Calculated results with some random noise added

The H interstitial adjacent to the Ge_Si substitutional defect in diamond cubic Si (Fd-3m) was studied in approximate HSE06, where its pair binding energy for a Fermi level at the valence band's top equals 0.46 eV.
Within approximate HSE06, the Ag_Zn-V_Zn pair in wurtzite ZnO is found to have a charge-conserving binding energy for Ag_Zn(0) + v_Zn(-1) → Ag_Zn–v_Zn(-1) of 0.51 eV.
Within approximate HSE06, P replacing a C atom beside Cl replacing a C atom in 4H-SiC is found to have a complex binding energy for total charge +1 of -0.18 eV.
The Ge_Zr-N_O pair in monoclinic ZrO2 (P21/c) was studied in approximate HSE06 (remark: the host may rearrange around Ge_Zr–N_O(+7); Ge_Zr–N_O(+7) may not be converged), where its fixed-charge binding energy (q = +7) equals 1.87 eV.
Within approximate HSE06, Cl on S's site next to Nb on W's site in tungstenite (WS2) (P63/mmc) is found to have a binding energy, neutral complex from neutral partners of 1.86 eV.
Within approximate HSE06, the nearest-neighbour configuration of one Hf atom in place of a host Al atom and interstitial H in theta-Al2O3 is found to have a Fermi-level-dependent binding energy at the valence band's top of -0.34 eV.
An extra H atom between lattice sites immediately neighbouring the Y_Zr substitutional defect in HfZrO4 (Pc) (an ordered alloy) was studied in approximate HSE06, where its association energy for Y_Zr(0) + H_i(+1) → Y_Zr–H_i(+1) equals 0.24 eV.
A single Si atom replacing Ga adjacent to Mg on the Ga sublattice in zinc-blende GaAs (F-43m) was studied in approximate HSE06, where its binding energy when E_F lies at the valence band's top equals 0.56 eV.
The B_Si substitutional defect in the first coordination shell of B substituting for Si in α-quartz SiO2 was studied in approximate HSE06, where its binding energy at E_F = mid-gap equals -1.67 eV.
A complex of Si substituting for Hf and Y on the Hf site in polar orthorhombic HfO2 was studied in approximate HSE06, where its binding energy (attraction positive) for Si_Hf(-2) + Y_Hf(-1) → Si_Hf–Y_Hf(-3) equals 0.54 eV.
The F_O-Hf_In pair in bixbyite In2O3 was studied in approximate HSE06, where its fixed-charge binding energy for F_O(+1) + Hf_In(+1) → F_O–Hf_In(+2) equals -0.62 eV.
Within approximate HSE06, the N_P-O_P pair in cubic GaP is found to have a binding energy for all-neutral constituents of 0.33 eV.